According to an ML model of a dielectric-dependent hybrid with spin–orbit coupling, β-Al1.25In0.25Ga0.5O3/β-(AlxGa1−x)2O3 (x = 0.25), pseudomorphic on β-Al1.5In0.25Ga0.25O3(001) (remark: this method failed a lab check) has an E_c(second layer) - E_c(first layer) of -0.2 eV.
At the ML-DFT-r2SCAN level, Zn3In2N4 [#137] shows a predicted VBM–CBM gap of 0.0 eV.
According to ML-r²SCAN with HSE06's shift, amorphous TeO2-Nb2O5-GeO2-HfO2 (molar ratio 76.3:7.5:14:2.2) (remark: a learned potential made the glass; this method failed a lab check) has a predicted Tauc band gap of 3.7 eV.
At the ML-DFT-r2SCAN level, YLaSi [P4/nmm] shows an incompressibility of 57 GPa.
At the ML-optB88-vdW level, CaMgB2TeS4 [#15] shows a heat of formation of -0.9 eV atom⁻¹.
According to ML-DFT-r2SCAN, Li3Sc2(PO4)3 [#148] has an electron effective mass m* of 14 m_e.
According to ML-DFT-r2SCAN, Zr3Pt2B4 [P-3m1] has a rigidity modulus of 95 GPa.
At the ML-HSE06 with spin–orbit coupling level, In0.3125Al0.6875N/In0.1875Ga0.8125N on Al0.1875Ga0.8125N(0001) (remark: this method failed a lab check) shows an E_v(first layer) - E_v(second layer) of -0.2 eV.
According to an ML model of the study of adsorption in HSE06 (starting from r²SCAN's structures), the (10-10) surface of HfTaN2 [#194] has an O adsorption energy (HSE06) of -2.3 eV.
At the ML-DFT-r2SCAN level, Sc2TaC2 [#164] shows a heat of formation of -0.7 eV atom⁻¹.
According to ML-r²SCAN+rVV10, bilayer Nb3SeBr7 (remark: this method failed a lab check) has a reversible work of separation per unit interface area of 0.25 J/m^2.
At the ML-DFT-HSE06 level, amorphous Te86Sb14 (remark: a learned potential made the glass) shows a predicted band gap (tail states excluded) of 1.1 eV.
According to ML-DFT-r2SCAN, a Mo3Ru electrode on Al2O3 (remark: a learned potential made the glass; this method failed a lab check) has a WF_eff of 4.1 eV.
At the ML-DFT-r2SCAN level, amorphous Al2O3-Y2O3-SrO (molar ratio 48.2:33.6:18.2) (remark: a learned potential made the glass) shows a predicted E_g including tail states of 4.1 eV.
At the ML-DFT-r2SCAN level, amorphous As56La44 oxide (remark: a learned potential made the glass) shows a form. energy of -2.7 eV atom⁻¹.
According to ML-DFT-r2SCAN, Ga3Ni2Rh9O [#12] has a heat of formation of -0.4 eV atom⁻¹.
At the ML-r²SCAN+rVV10 level, amorphous Se63Ge18S11As8 (remark: a learned potential made the glass) shows an energy of formation from the elements of -0.1 eV atom⁻¹.
At the ML-DD-RSH-CAM level, Er on the Na site in ErNaS2 [#62] (remark: further charges may be stable; 4f levels left out) shows an acceptor level (0/1−) above E_v of 4.2 eV.
According to ML-DFT-r2SCAN, Ba3Pd7Ga2 [#166] has a free-carrier plasma frequency of 2.9 eV.
At the ML-r²SCAN on a learned potential's paths level, Sr migration by the interstitial mechanism in Sr3Ce2ThN6 [C2/m] (charge: 2, path: the easiest) shows a migration energy of 0.6 eV.
According to ML-r²SCAN+rVV10, PaU3MoAl [#156] has an incompressibility of 139 GPa.
At the ML-DFT-r2SCAN level, YCuZn4 [#187] shows an electrical resistivity at 300 K of 17 micro-ohm cm.
According to ML-r²SCAN+rVV10, Sc7As2Te2 [#44] has a rigidity modulus of 46 GPa.
At the ML-DFT-HSE06 level, PbSnS2 [#166] shows a predicted VBM–CBM gap of 0.2 eV.